{"formula": "Zr", "sg": "I41/amd, No. 141", "case": "dilute-limit Mg incorporation", "xc": "ML-r2SCAN", "heat of solution with respect to the pure elemental solute [eV]": 0.26}
{"formula": "YInO3–CaSnO3 heterointerface, strained to CaZr0.75Ti0.25O3 (001)", "xc": "an ML model of a dielectric-dependent hybrid + spin-orbit coupling", "remark": "this method failed a lab check", "conduction band offset of the second layer with respect to the first layer [eV]": -0.98}
{"formula": "Tl(10-10) [P63/mmc]/InP(110) [F-43m]", "xc": "ML-r²SCAN+rVV10 with HSE06 band edges", "remark": "this method failed a lab check", "Schottky barrier Φn [eV]": 0.49}
{"formula": "Sr12GeSe20(1 1 1) surface", "sg": "I23, No. 197", "case": "from the bulk band edges", "xc": "ML-HSE06", "IP [eV]": 5.26}